Throughout this document, values are a machine-learned model's estimates of what the named functional would produce, not calculations or measurements. Some random noise has been added.

For the defect-pair binding energy (all species neutral, positive for attraction) of In0.5Ga0.5As, with In and Ga in alternate (001) planes (the real alloy is mostly random) containing the Sn_Ga substitutional defect and Sc at an interstitial site as nearest neighbours, surrogate HSE06 yields 0.1 eV.
Going by surrogate HSE06, the pair stabilization energy (energy saved by combining two neutral defects into a neutral complex) for Si2N2O with the Ru interstitial sitting right next to N at an interstitial site should be 4.9 eV.
Surrogate HSE06 puts the binding energy (separated minus paired, all defects neutral) for the nearest-neighbour configuration of W at a site normally held by Si and one Pt atom in place of a host Si atom in HfSiO4 at 2.2 eV.
The value we adopt for the surrogate HSE06 binding energy (drop in energy from two distant neutral defects to one neutral pair) of the nearest-neighbour configuration of an extra Sc atom between lattice sites and the Ga monovacancy in In0.5Ga0.5As, with In and Ga in alternate (001) planes (the real alloy is mostly random) is 3.4 eV.
Method: surrogate r2SCAN; property: work of separation (relaxed separated slabs minus the joined interface, per unit area, with the impurity on its preferred side); structure: Ga(010) deposited over C at a coverage of 0.44 ML on rutile-type TiO2(110) (remark: not checked against measurements); value: 0.7 J/m2.
For the incremental interstitial binding energy for the Co_i defect bound to a monovacancy with four B substituted in its first shell in germanium (remark: all defects neutral), the surrogate HSE06 value is 2.4 eV.
The surrogate r2SCAN+rVV10 result for the relaxed film-substrate work of separation of HfGeO4(001) (scheelite structure) coated with Sn(100), with an amount of Cl equivalent to 1.00 ML at the boundary (remark: this method failed a lab check: a work of adhesion's change between two substrates) is about 0.2 J/m².
System: SiGe with Ta at a site normally held by Si sitting right next to the Mn_Si substitutional defect (remark: all defects neutral); functional: surrogate HSE06; pairwise binding energy: 1.5 eV.
For a single Ti interstitial at the interface between amorphous Zr0.9Al0.1O1.95 and Si(001) (remark: an idealized interface; a learned potential made the glass), the energy of segregation (dopant at the optimal interface site minus dopant in the semiconductor) expected from surrogate r2SCAN is about -0.1 eV.
